Estimates for ideal, clean interfaces

Formula, Functional, Remark, Work of separation [J/m²]
BaF2(110) covered by AlP(110), estimated r²SCAN+rVV10, -, 0.85
LuRh2(111) covered by Ag3Sn(100), estimated r²SCAN+rVV10, -, 2.95
GeSe(100) covered by TaSb2(10-1), estimated r²SCAN+rVV10, this method failed a lab check: work of separation, 0.45
Li3Sb(111) covered by Zr2Ni(110), estimated r²SCAN+rVV10, this method failed a lab check: work of separation, 1.53
MgS(100) covered by BaSnO3(100), estimated r²SCAN+rVV10, -, 0.89
Ba(110) on ZrO2(111) (baddeleyite structure), estimated r²SCAN+rVV10, this method failed a lab check: a work of adhesion's change between two substrates, 0.96
Nb3Au(100) covered by ZrS(001), estimated r²SCAN+rVV10, -, 2.39
Fd-3m LiZn(110) on R-3m PtCoO2(0001), estimated r²SCAN+rVV10, -, 4.74